| compound | space group | functional | predicted energy gap [eV] |
|---|---|---|---|
| Rb₂AuCl₅ | I4mm | ML-HSE06 | 1.74 |
| MnC₆O₆S₂F₄·6H₂O | P1̄ | ML-HSE06 | 4.81 |
| TiFe₂Ni₇Pd | Fm3̄m | ML-HSE06 | 0.00 |
| Bi15V16AsO64 | I-4m2 | ML-HSE06 | 3.67 |
| Li2MgSiS4 | I-4 | ML-HSE06 | 4.45 |
| SnGe | P6₃mc | ML-HSE06 | 0.22 |
| KLi3S2 | P21/m | ML-HSE06 | 4.38 |
| V₂F₃ | P2₁/c | ML-HSE06 | 2.12 |
| LaMnThOsO₇ | Imm2 | ML-HSE06 | 1.57 |
| Hf₃Ag₈SnSe₁₂ | Cmce | ML-evGW0 | 1.41 |
| CsSbMo₂O₈ | P2/c | ML-HSE06 | 3.65 |
| CaLa7V7O28(SO4) | Cm | ML-HSE06 | 4.89 |